Output of a DFT surrogate for known or invented materials (not first-principles results).

With ML-r²SCAN+rVV10 with HSE06 band edges, we obtain for BaB2Se6 (001) deposited on Si (111), fit 3 a valence-band edge of BaB2Se6 above that of Si of -0.79 eV. With ML-r²SCAN, we obtain for Ag3(GaCl4)2 in P42/m an E_form of -0.98 eV atom⁻¹. Calculations on RuS2 (100) deposited on Cs2S (001) with ML-r²SCAN+rVV10 with HSE06 band edges yield a valence-band edge of RuS2 above that of Cs2S of -0.69 eV. With ML-r²SCAN, we obtain for a-Al0.54Si0.46O0.384N0.897 (remark: a learned potential made the glass) an εs of 9.2. Calculations on PuBr2Cl in Immm with ML-r²SCAN+rVV10 yield an electron effective mass of 8.5 mₑ. With ML-HSE06 + SOC, we obtain for the junction between GaAs1−xSbx (x = 0.6875) and In0.375Ga0.625As0.0625Sb0.9375 on a (001) AlAs0.375Sb0.625 substrate (remark: this method failed a lab check) a conduction-band edge of In0.375Ga0.625As0.0625Sb0.9375 above that of GaAs0.3125Sb0.6875 of 0.11 eV. Calculations on TbAsO4 (110) deposited on Bi4Si3O12 (110) with ML-r²SCAN+rVV10 with HSE06 band edges (remark: 4f levels left out) yield a valence-band edge of TbAsO4 above that of Bi4Si3O12 of -1.22 eV. With ML-r²SCAN, we obtain for VMn on amorphous ZrO2 (remark: a learned potential made the glass) an ideal work of separation with unrelaxed surfaces of 3.47 J m⁻². With ML-r²SCAN, we obtain for Zr3TaRh2 in P4/mmm an E_form of -0.53 eV atom⁻¹. Calculations on amorphous 47.7SnO2-38.6ZnO-13.6In2O3 (mol%) with ML-r²SCAN (remark: a learned potential made the glass) yield an εs of 15.1. Calculations on the (110) surface plane of CaSe2O5 in Pbcn (from the bulk band edges) with ML-r²SCAN yield an ionisation energy of 6.65 eV. With ML-HSE06 with spin-orbit coupling where it matters, over all directions, we obtain for ZnSeO4 in Pna21 an electron effective mass of 0.47 mₑ. With ML-GGA-PBEsol, we obtain for the (10-11) surface plane of CuNb2NSi2 in P3m1 a surface energy γ of 1.85 J m⁻². With ML-r²SCAN+rVV10, we obtain for monolayer PbI2 on TiN(100) a work of separation without relaxation of 0.40 J m⁻². Calculations on La3P2Te in P-3m1 with ML-HSE06 yield a predicted energy gap of 0.00 eV. With ML-r²SCAN+rVV10, we obtain for C9H14CdN3NaO10 in P-1 a hole effective mass mp* of 11.8 mₑ. Calculations on the (10-1) surface plane of Sr7B4S13 in C2/m (from the bulk band edges) with ML-r²SCAN+rVV10 yield an ionisation energy of 4.93 eV. Calculations on Zn2SiO4 in Pnma with ML-r²SCAN+rVV10, quasi-harmonic to first order yield a mean linear thermal expansion coefficient at room temperature from r2SCAN of 2.2 ×10⁻⁶ K⁻¹. Calculations on Sb on Sn's site in Ag2CaSnS4 in I-4 with ML-HSE06 (remark: further charges may be stable) yield an E(1+/0) - E_VBM of 1.26 eV. With an ML model of a dielectric-dependent hybrid + SOC, we obtain for β-Al0.75In0.5Ga0.75O3/β-In0.25Ga1.75O3 on β-In0.25Ga1.75O3(010) (remark: this method failed a lab check) a valence-band edge of β-Al0.75In0.5Ga0.75O3 above that of β-In0.25Ga1.75O3 of 0.05 eV. With ML-r²SCAN with HSE06 band edges, we obtain for zirconium replacing scandium in ScBO3 in R-3c (in the growth that favours it most) (remark: further charges may be stable) an E_form (EF at midgap) of -0.72 eV. With ML-r²SCAN, we obtain for amorphous SiO2/HfO2 with a mixed-oxide dipole layer (75% Sr, 25% Li) (remark: a learned potential made the glass; this method failed a lab check; the HfO2 is largely crystalline) a threshold voltage shift of -1.135 V. Calculations on HfCoIn in Imma with ML-r²SCAN yield a bulk modulus of 126 GPa. With an ML model of a learned potential, we obtain for amorphous 59.2SiO2-28.2Al2O3-12.7Sc2O3 (mol%) a mass density of 2.69 g/cm^3. With ML-r²SCAN+rVV10, we obtain for CaRe9GeS13Cl4 in P-1 a hole effective mass mp* of 4.4 mₑ. Calculations on K2Ca2Si2O7 in P-31m with ML-r²SCAN yield an electron effective mass of 0.50 mₑ. Calculations on ordered RuSn0.5Ge0.5 in P4/mmm with ML-r²SCAN yield a predicted energy gap of 0.00 eV. Calculations on KBeBO3 in P21/c with ML-PBE0 (remark: without LO-TO splitting) yield an ω_max(Γ) of 1428 cm-1. Calculations on the (001) surface plane of ZrGe2Si in Cmcm with ML-r²SCAN yield a surface energy γ of 1.09 J m⁻². Calculations on HfV26O27 in P4mm with ML-r²SCAN yield an elastic shear modulus of 121 GPa. With ML-r²SCAN, we obtain for the (110) surface plane of BeTl3CrRe3S9 in Cmcm (from the bulk band edges) an ionisation energy of 4.66 eV. Calculations on Sr4SiSe2 in I-42d with ML-HSE06 yield a predicted energy gap of 1.40 eV.